AgThSi₂O₇ (No. 5) by ML-DFT (r2SCAN) (remark: without LO-TO splitting) => ω_max(Γ) 1026 1/cm
Y₄Zn₂Si₂Ni₂Se₁₁S₃ (No. 8) by ML-r2SCAN+rVV10 (remark: without LO-TO splitting) => ω_max(Γ) 516 1/cm
CsYbBr₃ (No. 221) by ML-r2SCAN+rVV10 (remark: without LO-TO splitting) => ω_max(Γ) 170 1/cm
sodium germanate (Na₂GeO₃) (No. 70) by ML-DFT (r2SCAN) (remark: without LO-TO splitting) => ω_max(Γ) 796 1/cm
yttrium pyrogermanate (Y₂Ge₂O₇) (No. 14) by ML-DFT (r2SCAN) (remark: without LO-TO splitting) => ω_max(Γ) 937 1/cm
ZnBi2Te4 (I-4) by ML-r2SCAN+rVV10 (remark: without LO-TO splitting) => ω_max(Γ) 168 1/cm
SrCaEu₂H₄Cl₄ (No. 2) by ML-r2SCAN+rVV10 (remark: without LO-TO splitting) => ω_max(Γ) 1097 1/cm
Rh(BF₄)F₂ (No. 11) by ML-DFT (r2SCAN) (remark: without LO-TO splitting) => ω_max(Γ) 1091 1/cm